Machine-learning estimates, not calculations

formula  space group  case  method  remark  result
low quartz (SiO2)  -  K(i)–As(Si) center  ML-estimated hybrid DFT (HSE06)  shallow levels aren't counted  transition level above valence band (+2/+1) 2.9 eV
alpha-Al2O3  R-3c  Mn(i)–N(O) center  surrogate hybrid DFT (HSE06)  -  binding energy (positive if they attract) (between neutral defects) 3.75 eV
monoclinic ZrO2  P21/c  Fe(Zr)–Ba(Zr) center  ML-estimated hybrid DFT (HSE06)  shallow levels aren't counted  transition level below conduction band (-1/-2) 3.17 eV
baddeleyite-type HfO2  -  W(Hf)–Ag(Hf) center  surrogate hybrid DFT (HSE06)  -  binding energy (positive if they attract) (Ag_Hf(-2) + W_Hf(+2) → Ag_Hf–W_Hf(0)) 1.28 eV
Ga2O3  C2/m  B migration by the interstitial mechanism, β-phase, charge -1  surrogate hybrid DFT (HSE06)  -  migration barrier 1.64 eV